Estimated by a model fitted to DFT

According to ML-HSE06, a complex of a V_Hf vacancy and a V_Hf vacancy in monoclinic HfO2 has a binding energy associated with v_Hf(-2) + v_Hf(-2) → v_Hf–v_Hf(-4) of 1.39 eV.
At the estimated HSE06 level, Sb on Ca's site next to interstitial Co in α-CaF2 (remark: shallow levels aren't counted) shows a transition level for +2/0 relative to the VBM of 5.73 eV.
At the ML-estimated HSE06 level, a complex of P replacing a N atom and W replacing an Al atom in wurtzite AlN (remark: shallow levels aren't counted) shows a transition level for +3/+2 relative to the VBM of 1.59 eV.
At the surrogate r2SCAN level, mobile interstitial Se, q = +2 in GaP [F-43m] (zinc-blende) shows a long-range migration barrier of 1.29 eV.
According to estimated HSE06, Lu on Hf's site next to interstitial Cu in Hf0.5Zr0.5O2 in hafnia's polar orthorhombic form, with Hf and Zr in alternate (001) planes (remark: shallow levels aren't counted) has a transition level above valence band (+2/+1) of 0.68 eV.
At the surrogate HSE06 level, Cl on O's site next to interstitial O in rhombohedral perovskite LaAlO3 shows a binding energy of the complex formed via Cl_O(+1) + O_i(+2) → Cl_O–O_i(+3) of 0.05 eV.
At the ML-HSE06 level, Se at an O site beside N at an O site in rock-salt MgO (remark: shallow levels aren't counted) shows an energy of the +1/0 transition above the valence band top of 1.89 eV.
At the ML-HSE06 level, Ag on Si's site next to B on Si's site in α-quartz SiO2 [P3221] shows a charge-conserving binding energy for Ag_Si(+1) + B_Si(0) → Ag_Si–B_Si(+1) of 1.37 eV.
At the estimated HSE06 level, the 1NN complex of one Zr atom in place of a host La atom with a single S atom replacing O in hexagonal La2O3 [P-3m1] (remark: shallow levels aren't counted) shows a CBM-referenced depth of ε(+7/+5) of 4.28 eV.
According to estimated HSE06, a single Si atom replacing O next to C substituting for O in wurtzite ZnO has a binding energy of the complex formed via C_O(0) + Si_O(+1) → C_O–Si_O(+1) of 2.18 eV.
According to surrogate HSE06, Al at a Zr site next to substitutional W on the Zr sublattice in monoclinic ZrO2 has a binding energy evaluated at mid-gap of 0.74 eV.
According to ML-r2SCAN, Ru_i with charge 0 in 3C-SiC has a migration enthalpy of 2.28 eV.
At the ML-predicted HSE06 level, the 1NN complex of a single W atom replacing Zn with the Re_Zn substitutional defect in InGaZnO4 [P2/m] (an ordered alloy) shows a binding energy (positive if they attract) (Re_Zn(+3) + W_Zn(+3) → Re_Zn–W_Zn(+6)) of -2.11 eV.
At the ML-HSE06 level, Hf replacing an Y atom paired with S on the O site in bixbyite Y2O3 (remark: shallow levels aren't counted) shows a ε(0/-1) − E_V of 5.29 eV.
At the surrogate HSE06 level, Na at a site normally held by Ga with substitutional Li on the Ga site as its nearest neighbour in monoclinic Ga2O3 (remark: shallow levels aren't counted) shows a ε(-3/-4) referenced to the valence band edge of 2.99 eV.
At the estimated r2SCAN level, Na on In moving with a neighbouring V_In in charge state -5 in In2O3 (bixbyite) shows a long-range migration barrier of 1.95 eV.
At the estimated HSE06 level, a nearest-neighbor pair of a Mg_Ti substitution and substitutional Al on the Ti sublattice in tetragonal SrTiO3 shows a E_B (neutral) of 0.54 eV.
According to surrogate HSE06, the Se_As-Cu_i pair in zinc-blende GaAs [F-43m] (remark: shallow levels aren't counted) has a transition level above valence band (+2/0) of 0.91 eV.
According to ML-HSE06, Be on C's site next to Se on C's site in cubic diamond (C) has a binding energy of the neutral pair of 8.11 eV.
According to ML-estimated HSE06, the nearest-neighbour pair of the C-on-Al substitution and a single Sn atom replacing Al in α-Al2O3 (remark: shallow levels aren't counted) has an energy of the -3/-4 transition below the conduction band bottom of 1.53 eV.
At the ML-estimated HSE06 level, the B_Be-Ba_Be pair in wurtzite BeO shows a binding energy (positive if they attract) (Fermi level at the valence band's top) of -0.3 eV.
According to ML-HSE06, vacancy-mediated Cl_N (V_N partner) in the -1 charge state in BN (zinc-blende) has a diffusion barrier of 7.51 eV.
At the ML-predicted HSE06 level, a single Se atom replacing P immediately neighbouring W at a site normally held by In in zinc-blende InP shows a binding energy (positive if they attract) (Se_P(+1) + W_In(0) → Se_P–W_In(+1)) of 0.34 eV.
At the estimated r2SCAN level, vacancy-mediated Ag_Ni (V_Ni partner) in fluorite-type NiSi2 shows a kinetic barrier to long-range diffusion of 3.39 eV.